Surrogate-model predictions

Within ML-predicted HSE06, Sc at a site normally held by Si and interstitial Be on neighbouring sites in α-quartz SiO2 (space group P3221) is found to have a neutral-state association energy of 4.54 eV. Fe migration by the interstitial mechanism in C (space group Fd-3m) (diamond-cubic, charge +2) was studied in ML-predicted HSE06, where its long-range migration barrier equals 2.26 eV. Within ML-HSE06, Sb on Si's site next to interstitial Mn in diamond cubic Si (space group Fd-3m) is found to have a binding energy of the 0 complex of 0.2 eV. N at an interstitial site and substitutional Ba on the Hf site side by side in monoclinic HfO2 was studied in estimated HSE06 (remark: shallow levels aren't counted), where its transition level above valence band (+1/0) equals 1.65 eV. A vacancy of O next to interstitial vanadium (V, which isn't a vacancy) in beta-Ga2O3 (space group C2/m) was studied in surrogate HSE, where its association energy (positive means attraction) for Fermi level at the host's own trapped hole's level equals -1.46 eV. Sn substituting for Si next to the Fe interstitial in β-Si3N4 was studied in ML-estimated HSE06 (remark: shallow levels aren't counted), where its E(+2/+1) − E_VBM equals 0.6 eV. Within surrogate HSE06, the Fe_i-Fe_i pair in baddeleyite (ZrO2) is found to have a binding energy (positive if they attract) (Fe_i(+1) + Fe_i(+2) → Fe_i–Fe_i(+3)) of -0.05 eV. The Li_Sn substitutional defect directly beside one In atom in place of a host Sn atom in rutile SnO2 was studied in ML-HSE06, where its fixed-charge binding energy for In_Sn(-1) + Li_Sn(-2) → In_Sn–Li_Sn(-3) equals -0.36 eV. Within surrogate HSE06, a Cl atom occupying a N site paired with substitutional Hf on the Al sublattice in wurtzite AlN is found to have a binding energy at E_F = the valence band's top of -1.23 eV. A single F atom replacing N paired with Si substituting for N at nearest-neighbour distance in cubic BN was studied in estimated HSE06, where its binding energy of the complex formed via F_N(+2) + Si_N(0) → F_N–Si_N(+2) equals 0.61 eV. Within ML-HSE06, Al on the Ge site next to a Fe atom at an interstitial site in diamond-cubic Ge (space group Fd-3m) (remark: shallow levels aren't counted) is found to have a thermodynamic charge transition level (+1/0) from the valence band of 0.04 eV. Within surrogate HSE06, a nearest-neighbor pair of Si in place of one Ge atom and Na at a Ge site in alpha-quartz GeO2 (space group P3121) (remark: shallow levels aren't counted) is found to have a ε(+1/0) − E_V of 1.43 eV. Interstitial K next to interstitial Mn in bixbyite In2O3 (space group Ia-3) was studied in estimated HSE06, where its neutral complex dissociation energy equals 0.14 eV. Within surrogate r2SCAN, Nb in interstitial configuration carrying total charge +3 in zinc-blende GaP is found to have a migration barrier of 1.73 eV. Within estimated HSE06, a single O atom replacing As paired with the Hf_Ga substitutional defect at nearest-neighbour distance in zinc-blende GaAs (remark: shallow levels aren't counted) is found to have a +2/0 thermodynamic level (from VBM) of 0.43 eV. Within ML-estimated HSE06, the nearest-neighbour configuration of the Ti_Mo substitutional defect and Sn on the Mo sublattice in 2H-MoS2 (space group P63/mmc) (remark: shallow levels aren't counted) is found to have an energy of the -1/-2 transition above the valence band top of 0.48 eV. Within surrogate HSE06, the Ga_Si-Se_C complex in 4H-SiC (space group P63mc) (remark: shallow levels aren't counted) is found to have a transition level above valence band (0/-1) of 3 eV. Within ML-estimated HSE06, interstitial C beside Zr on the Sc site in bixbyite Sc2O3 (remark: shallow levels aren't counted) is found to have a charge transition level (+2/+1) below the conduction band minimum of 2.95 eV. Fe substituting Ir and migrating via a Ir vacancy in fcc Ir was studied in surrogate r2SCAN, where its migration barrier equals 2.4 eV. Within ML-estimated r2SCAN, Zr in interstitial configuration [0] in GaSb (space group F-43m) (zinc-blende) is found to have a long-range migration barrier of 1.45 eV. Cd occupying one Mg site and a single K interstitial side by side in B1 MgO was studied in estimated HSE06 (remark: shallow levels aren't counted), where its thermodynamic charge transition level (+2/+1) from the valence band equals 0.55 eV. Within estimated HSE06, gallium in place of one aluminum atom next to phosphorus at an oxygen site in sapphire (Al2O3) is found to have a binding energy of the +1 complex of 0.35 eV. The Ge_Zn-S_O pair in wurtzite ZnO (space group P63mc) was studied in ML-estimated HSE06, where its binding energy (positive if they attract) (Fermi level at the valence band's top) equals -0.22 eV. Within ML-predicted DFT-HSE06, Al on Zn's site next to interstitial vanadium (V, which isn't a vacancy) in InGaZnO4 (space group P2/m) (an ordered alloy) (remark: shallow levels aren't counted) is found to have a transition level ε(2+/+) measured from the VBM of 2.43 eV.